Neural-network predictions for possibly hypothetical materials (not calculations):

Q: What does ML-r²SCAN give for Sn as a dilute alloying solute in 3C-Ag?
A: The heat of solution from its element is 0.04 eV.